Predictions of a model fitted to DFT for real and hypothetical materials (not calculations).

We ran ML-HSE06 on Sr3Zr2Bi3F19 in P-1 and found that its high-frequency dielectric constant ε_∞ is 3.2. When P10H8Cl2Cu2N2 in P-1 is calculated with ML-HSE06, the estimated electronic band gap is 2.9 eV. We ran ML-r²SCAN+rVV10 on amorphous 65.2Nb2O5–8.7Y2O3–15.7TeO2–10.4ZnO (mol%) (remark: a learned potential made the glass) and found that its E-modulus is 71 GPa. We ran an ML model of a dielectric-dependent hybrid + spin-orbit coupling on β-In0.25Ga1.75O3/β-Al1.25In0.5Ga0.25O3 on β-In0.5Ga1.5O3(010) (remark: this method failed a lab check) and found that its CBO (β-Al1.25In0.5Ga0.25O3 − β-In0.25Ga1.75O3) is 0.7 eV. When triclinic Cs4 Fe2 Mn2 Ni1 O9 in P-1, no. 2 is calculated with ML-r²SCAN+U and HSE06, the high-frequency dielectric constant ε_∞ is 3.6. We ran ML-r²SCAN+rVV10 with HSE06 band edges on Pb(111) on AlF3(10−10) (rhombohedral trifluoride structure) and found that its electron barrier height is 1.6 eV. We ran ML-r²SCAN+rVV10 on amorphous Al55Hf31Ga14 oxide (remark: a learned potential made the glass) and found that its energy of formation ΔE_f is -3.2 eV per atom. We ran ML-r²SCAN with hybrid band edges on a-Mg0.6Al0.4O1.2/AlGaAs2 (remark: a learned potential made the glass; this method failed a lab check) and found that its electron injection barrier is 1.1 eV.